Approximate values from a learned model for known or invented materials.

According to ML-r²SCAN+rVV10, Pa6PdRu3 (P-42m) has a width of hyperbolic range of 0.00 eV.

According to ML-r²SCAN, Zn7Ti5 (Cmmm) has a width of hyperbolic range of 0.00 eV.

At the ML-r²SCAN+rVV10 level, Ta7Nb42Co14Sb2Se (C2/m) shows a width of hyperbolic range of 0.00 eV.

At the ML-r²SCAN level, La2AgSi2 (P63/mmc) shows a width of hyperbolic range of 0.00 eV.

According to ML-r²SCAN+rVV10, La5GaIn5 (C2/m) has a width of hyperbolic range of 0.00 eV.

At the ML-r²SCAN level, Y2ScCu3 (P4/mmm) shows a width of hyperbolic range of 0.00 eV.

According to ML-r²SCAN, Zr6TaRh5 (Immm) has a width of hyperbolic range of 0.00 eV.

According to ML-r²SCAN+rVV10, Cr3Bi2Se2 (C2/m) has a width of hyperbolic range of 0.00 eV.

According to ML-r²SCAN, Sr2ZnRh5Ge2 (P4/mbm) has a width of hyperbolic range of 0.00 eV.

At the ML-r²SCAN+rVV10 level, Sc5Te5S (C2/m) shows a width of hyperbolic range of 0.00 eV.

According to ML-r²SCAN, Rh5Ir4Zn (P4/mmm) has a width of hyperbolic range of 0.00 eV.

According to ML-r²SCAN, Sc2Ni3Zn (R-3m) has a width of hyperbolic range of 0.00 eV.